Estimates for ideal, clean interfaces

Formula & Theory & Remark & Work of separation [J/m²] \\
\hline
hexagonal LaGa$_2$(10$\bar{1}$1) on top of orthorhombic GaO$_2$H(100) & ML-r2SCAN+rVV10 & this method failed a lab check: work of separation & 0.8 \\
W(100) [Im$\bar{3}$m] on top of cubic InP(100) & ML-r2SCAN+rVV10 & this method failed a lab check: work of separation & 3.6 \\
Fm-3m Mg2Si(111) on F-43m ZnS(111)A & ML-r2SCAN+rVV10 & - & 1.1 \\
orthorhombic V$_3$B$_4$(001) on top of cubic Pd$_3$Sn(110) & ML-r2SCAN+rVV10 & - & 4.4 \\
Pm-3m MgAg(100) on Pm-3m HfIr3(110) & ML-r2SCAN+rVV10 & - & 3.7 \\
KCl(110) with a Sr(001) overlayer & ML-r2SCAN+rVV10 & this method failed a lab check: a work of adhesion's change between two substrates & 0.4 \\
Cmcm FeAl6(001) on Fm-3m Co(100) & ML-r2SCAN+rVV10 & - & 4.5 \\
ZnAl$_2$O$_4$(001) with a CoAl(110) overlayer & ML-r2SCAN+rVV10 & this method failed a lab check: a work of adhesion's change between two substrates & 1.3 \\
I41/a BaMoO4(001) on Fd-3m ZnAl2O4(110) & ML-r2SCAN+rVV10 & - & 0.9 \\
P-4m2 InGaP2(100) [zincblende (110)] on R-3c AlF3(11-20) & ML-r2SCAN+rVV10 & - & 0.4 \\
Cmc21 WP2(010) on P42/mnm ZnF2(100) & ML-r2SCAN+rVV10 & this method failed a lab check: work of separation & 0.3 \\
monoclinic In$_2$Ge$_2$O$_7$(010) on top of tetragonal CuAlS$_2$(101) & ML-r2SCAN+rVV10 & - & 1.2 \\
cubic PrHg(111) on top of cubic NbN(100) & ML-r2SCAN+rVV10 & - & 1.7 \\
orthorhombic WTe$_2$(001) on top of orthorhombic ThS$_2$(001) & ML-r2SCAN+rVV10 & this method failed a lab check: work of separation & 0.4 \\
orthorhombic ZrGe$_2$(010) on top of hexagonal Ti$_3$SiC$_2$(0001) & ML-r2SCAN+rVV10 & - & 4.8 \\
cubic NdN(100) on top of cubic FeS$_2$(100) & ML-r2SCAN+rVV10 & - & 1.5 \\